ML estimates:

- amorphous Al0.82Mg0.18O0.827N0.389: ML-DFT-HSE06 (remark: a learned potential made the glass) predicted band gap including tail states 3.71 eV
- amorphous 78SiO2-22SrO (mol%): ML-DFT-HSE06 (remark: a learned potential made the glass) predicted band gap including tail states 5.42 eV
- amorphous Ga9Sb14S72Te5: ML-DFT-HSE06 (remark: a learned potential made the glass) predicted Eg excluding tail states 1.79 eV
- amorphous 63Ga2O3-37Ta2O5 (mol%): ML-DFT-r2SCAN (remark: a learned potential made the glass) predicted band gap including tail states 3.70 eV